Estimates from a network trained on simulations for possibly hypothetical materials (not simulated directly)

We ran ML-r2SCAN+rVV10 on CsGaTe2 (Fdd2, No. 43) and found that its magnetization M is 0.000 μ_B/atom.